Q: What does ML-HSE06 give for Cu vacancy in Li6HfCu2Se5S in R3m (remark: further charges may be stable)?
A: The (0/-) acceptor level above the valence band is 0.12 eV.